formula, space group, theory, estimated electronic band gap [eV]
Au5Cu10Mg4, "P4/n, no. 85", ML-DFT-r2SCAN, 0.0